BaSrSi (R3c); ML-r²SCAN (remark: without LO-TO splitting); highest Γ-point phonon frequency: 190 cm⁻¹
α-BaCu4S3; ML-r²SCAN; electron effective mass m*: 0.47 m_e
Y4P2Te (R-3m, #166); ML-r²SCAN, quasi-harmonic to first order; mean linear thermal expansion coefficient at 300 K from r2SCAN: 10.3 ×10⁻⁶ K⁻¹
LiSr4BiTe3 (P4/nmm, #129), neutral tellurium vacancy defect (Vac(Te)), Te-rich; ML-r²SCAN+rVV10; E_form: 4.57 eV
Fe2ScHf (Fm-3m, #225); ML-r²SCAN (remark: without LO-TO splitting); highest Γ-point phonon frequency: 243 cm⁻¹
AgAl2SbTe2 (I-4m2, #119); ML-r²SCAN+rVV10; Tr(κL)/3 of the isotopically pure material at 300 K (BTE, r2SCAN functional): 3.14 W/(m·K)
Ca4Hf8CuSeN13 (P4nc, #104); ML-HSE06; estimated energy gap: 1.08 eV
cubic InP(100)/fcc Cu(100); ML-r²SCAN+rVV10 (remark: this method failed a lab check); ideal work of separation: 2.32 J/m^2
MnNi12Sb3 (P4/mmm, #123); ML-r²SCAN; modulus of rigidity: 81 GPa
Pr3O2Mo3 (I4/mmm); ML-HSE06 (remark: 4f levels left out); estimated energy gap: 0.00 eV
K2Na3P3O10 (C2/c, #15), at 300 K; ML-r²SCAN+U; monoisotopic lattice thermal conductivity: 0.98 W/(m·K)
film of rhombohedral Cs2O(0001) on hexagonal WSe2(0001), coincidence cell 2; ML-r²SCAN+rVV10 with HSE06 band edges; VBO (Cs2O relative to WSe2): 0.61 eV
NaPrTe2 (Fd-3m), Mg on Pr's site, in the growth that favours it most; ML-r²SCAN+rVV10 with HSE06 band edges (remark: further charges may be stable); formation energy with the Fermi level at midgap: 0.46 eV
SnS monolayer in contact with PtTe2; ML-r²SCAN+rVV10; Wad (unrelaxed): 0.36 J/m^2
K2HgSnSe4 (I-42m, #121); ML-HSE06; estimated energy gap: 2.23 eV
In16As32Se52 glass; ML-r²SCAN+rVV10 (remark: a learned potential made the glass); density: 4.93 g cm⁻³
amorphous Ni53La30Al17 oxynitride with 60% N; ML-r²SCAN+rVV10 (remark: a learned potential made the glass); Young's modulus (Y): 93 GPa
Mn48Nb18W15P19 glass; ML-r²SCAN (remark: a learned potential made the glass); density: 8.79 g cm⁻³
BaAlCuFeO5 (P4mm); ML-r²SCAN+U and HSE06; static dielectric constant κ: 13.3
amorphous Ga55Nb33Sn12 oxide; ML-r²SCAN+rVV10 (remark: a learned potential made the glass); Young's modulus (Y): 95 GPa
Y3Bi3Ga8 (Immm, #71); ML-r²SCAN; modulus of rigidity: 23.7 GPa
Co69Al31 glass; ML-r²SCAN (remark: a learned potential made the glass); density: 6.93 g cm⁻³
bilayer ZrTe3; ML-r²SCAN+rVV10 (remark: this method failed a lab check); W_sep: 0.376 J/m^2
RbCdAuSe2 (Cmme, #67), (100) surface plane; an ML model of the study of adsorption in HSE06 (starting from r²SCAN+rVV10's structures); E_ads(O) from HSE06: 2.38 eV
hafnium (P63/mmc, #194), Rh in dilute solid solution; ML-r²SCAN; solution energy referenced to the solute's elemental chemical potential: -0.20 eV
TiVAl4 (P6/mmm); ML-r²SCAN; plasma frequency: 3.44 eV
(La2O3)0.449(HfO2)0.362(ZrO2)0.188 glass; ML-r²SCAN+rVV10 (remark: a learned potential made the glass); E_form: -3.74 eV per atom
Hg2SnSiP4 (I-4, #82); ML-r²SCANh; static dielectric constant κ: 16.7
Al3Ru (P21/m, #11), (10-1) surface plane; ML-r²SCAN; ΔE_F* (r2SCAN): -2.13 eV
Rb2K4Zn2O5 (P-1, #2), (101) surface plane, from the bulk band edges; ML-HSE06; ionization potential (IP): 3.03 eV
Ag2TaV2Se6 (C2/m, #12), arsenic dopant on a selenium site (As(Se)); ML-DD-RSH-CAM (remark: further charges may be stable); acceptor ionization energy (1-/0): 0.16 eV
lanthanum hydroxide (P63/m, #176), (21-31) surface plane; ML-r²SCAN; ionization potential (IP): 5.73 eV